Tm₂MgC in R3̄m was studied in ML-r²SCAN, where its direction-averaged coefficient of linear thermal expansion (CLTE) at 300 K equals 9.9 ppm/K.

Sc₃InN₄ in P4/nmm was studied in ML-r²SCAN, where its heat of formation equals -1.57 eV atom⁻¹.

Sr2FeP2 in Ibam was studied in ML-r2SCAN+rVV10, where its hole eff. mass equals 1.79 mₑ.

Within ML-r²SCAN, Sc₃Hf₂NbN₆ in C2/m is found to have an estimated energy gap of 0.00 eV.

Within ML-r²SCAN, amorphous Hf₀.₈Ga₀.₂O₀.₈₇N₀.₆₉ (remark: a learned potential made the glass) is found to have a static dielectric constant ε_0 of 22.3.

a β-Al₁.₂₅In₀.₂₅Ga₀.₅O₃/β-AlInₓGa₁₋ₓO₃ (x = 0.25) heterostructure, (2̄01) orientation, at the in-plane lattice constant of β-Ga₂O₃ was studied in an ML model of a dielectric-dependent hybrid+SOC (remark: this method failed a lab check), where its band offset VBM(β-Al₁.₂₅In₀.₂₅Ga₀.₅O₃) − VBM(β-AlIn₀.₂₅Ga₀.₇₅O₃) equals -0.07 eV.

Within ML-r²SCAN, MgHg₂BeO₄ in P4̄ (at 300 K) is found to have an isotopically pure lattice thermal conductivity of 3.4 W m-1 K-1.

Within ML-r2SCAN+rVV10, Ag₂MgGeSe₄ in Pc is found to have a heat of formation of -0.53 eV atom⁻¹.